Output of a DFT surrogate for real and hypothetical materials.

Ag2Zn3GeAs4 in Cm; ML-r2SCAN+rVV10; states at the Fermi level 0.08 per eV per atom